Estimated by a model fitted to DFT

orthorhombic ZrGe(001)/rhombohedral LiPb(11-20) junction | surrogate r2SCAN+rVV10 | interfacial work of separation: 1.21 J m⁻²
rhombohedral CuAlO2(11-20)/hexagonal MoS2(0001) junction | surrogate r2SCAN+rVV10 | interfacial work of separation: 0.52 J m⁻²
rhombohedral LaCuO3(01-12)/cubic NdCd(110) junction | surrogate r2SCAN+rVV10 | interfacial work of separation: 5.52 J m⁻²
cubic HfN(100)/cubic YNi2(100) junction | surrogate r2SCAN+rVV10 | interfacial work of separation: 2.58 J m⁻²
cubic Ge(100)/tetragonal Si3Ge(210) [diamond structure (310)] junction | surrogate r2SCAN+rVV10 | interfacial work of separation: 1.87 J m⁻²
R32 Ni3S2(10-11) on Fm-3m Pt(100) | surrogate r2SCAN+rVV10 | interfacial work of separation: 2.81 J m⁻²
cubic MgS(100)/orthorhombic SrCaGe(100) junction | surrogate r2SCAN+rVV10 | interfacial work of separation: 0.5 J m⁻²
R-3m LiPb(01-12) on I-42d CuAlS2(110) | surrogate r2SCAN+rVV10 (remark: this method failed a lab check: work of separation) | interfacial work of separation: 0.61 J m⁻²
orthorhombic Cr3C2(100)/cubic ThTe(110) junction | surrogate r2SCAN+rVV10 | interfacial work of separation: 3.46 J m⁻²
C2/m Pt3Si(11-1) on C2/m NbTe2(20-1) | surrogate r2SCAN+rVV10 | interfacial work of separation: 1.24 J m⁻²
orthorhombic Y4C5(100)/hexagonal ZnS(10-10) junction | surrogate r2SCAN+rVV10 (remark: this method failed a lab check: work of separation) | interfacial work of separation: 1.82 J m⁻²
orthorhombic BeSiN2(100)/SnSe(100) [Pnma] junction | surrogate r2SCAN+rVV10 | interfacial work of separation: 1.44 J m⁻²